Surrogate-model predictions for possibly hypothetical materials:

With ML-r²SCAN+D4, we obtain for an orthorhombic Ta2Se(100) slab [Cmcm] a γ_surf of 0.44 J m-2.
Calculations on a tetragonal Sr3PbSe2S2(112) slab [P4/mmm] with ML-r²SCAN+rVV10 yield a γ_surf of 0.62 J m-2.